# Machine-learning estimates for materials that may not exist (not simulated directly)

According to ML-r2SCAN+rVV10 with HSE06 band edges, As incorporated on the Se sublattice in K2GeSe3 (P-1) (remark: further charges may be stable) has a (+/0) thermodynamic transition level above the valence band edge of 0.82 eV.